According to ML-r2SCAN+rVV10, hexagonal TaB<sub>2</sub>(10-11) covered by rhombohedral Bi<sub>2</sub>Se<sub>3</sub>(0001) (remark: this method failed a lab check) has an interface separation energy of 0.64 J m⁻². At the ML-r²SCAN level, W<sub>4</sub>MnSi<sub>2</sub> [C2/m] shows a formation enthalpy of -0.09 eV atom⁻¹. According to ML-r2SCAN+rVV10 with HSE06 band edges, Sn at the Sb position in ScSbTe<sub>3</sub> [Pnma] (remark: further charges may be stable) has a charge-state transition level (0/-) referenced to the VBM of 0.02 eV. According to ML-RPBE, Sr<sub>3</sub>ScGa<sub>4</sub>Pt<sub>2</sub> (10-12) [P-3m1] has an E<sub>ad</sub> of F using RPBE of -2.27 eV. According to ML-r2SCAN+U, CuCo<sub>2</sub>AuO<sub>4</sub> [P-6m2] has a hole effective mass of 1.99 m0. According to ML-HSE, K2Li4AsP [Pmm2] has an estimated electronic band gap of 1.51 eV. According to ML-r²SCAN, W<sub>26</sub>S<sub>53</sub> (51-2) [Cm] has a specific surface energy of 0.94 J m⁻². According to ML-r²SCAN, a-Nb<sub>0.58</sub>Ge<sub>0.21</sub>Mo<sub>0.16</sub>W<sub>0.05</sub> (remark: a learned potential made the glass; the modulus is about 15% above a fully relaxed glass's) has a Young's modulus of 150 GPa. At the ML-r²SCAN level, RbSc3In3(NO2)F20 [Pm] shows a modulus of rigidity of 23.3 GPa. At the ML-r²SCAN level, BaSr<sub>4</sub>Ir [C2/c] shows a plasma frequency ω<sub>p</sub> of 1.83 eV. According to ML-r2SCAN+rVV10, Si<sub>2</sub>XeBr<sub>14</sub> [P-1] has a hole effective mass of 6.4 m0. At the ML-r²SCAN level, non-crystalline B<sub>0.51</sub>Hf<sub>0.41</sub>Si<sub>0.08</sub>O<sub>1.75</sub> (remark: a learned potential made the glass) shows a static k value of 9.0. At the ML-r2SCAN+rVV10 level, P63/mmc MoS2(0001) on Pbcn CaNb2O6(100) (remark: this method failed a lab check) shows an interface separation energy of 0.36 J m⁻². According to ML-r²SCAN, Zr<sub>2</sub>MnAu [P4/mmm] has a plasma frequency ω<sub>p</sub> of 4.37 eV. At the ML-r²SCAN level, non-crystalline silicon-carbon-nitrogen-hydrogen (69 at.% Si, 11 at.% C, 9 at.% N and 11 at.% H, mass density 2.205 g cm⁻³) (remark: a learned potential made the glass) shows a static k value of 14.6. At the ML-r²SCAN level, a neutral Cr vacancy in La3CrWO6Se3 [P63/m] (Cr-rich) shows a formation energy of 4.24 eV.